Output of a DFT surrogate for known or invented materials

compound, symmetry, theory, bulk elastic modulus [GPa]
monoclinic La2MgWO6, #8, ML-r²SCAN+U, 151